Rough figures, taken from calculations and perturbed at random

crystal; case; theory; remark; result
monoclinic HfO2; complex of a Lu atom occupying a Hf site and a F atom at an interstitial site; approximate HSE06; "Lu_Hf–F_i(0) can rearrange into a lower defect; the host may rearrange around Lu_Hf–F_i(0); Lu_Hf–F_i can rearrange into a lower defect; F_i(+1) can rearrange into a lower defect; F_i can rearrange into a lower defect"; binding energy (positive if they attract) (Lu_Hf(-1) + F_i(+1) → Lu_Hf–F_i(0)) 1.25 eV
low quartz (SiO2); nearest-neighbor pair of S on the O site and a F atom occupying an O site; approximate HSE06; F_O–S_O(+1) has rearranged away from the named sites; binding energy for E_F pinned at mid-gap 0.69 eV
Hf0.5Zr0.5O2 in hafnia's polar orthorhombic form, with Hf and Zr in alternate (001) planes; W_Hf substitution beside substitutional aluminum on the zirconium sublattice; approximate HSE06; -; binding energy (attraction positive) for Al_Zr(0) + W_Hf(+2) → Al_Zr–W_Hf(+2) 0.82 eV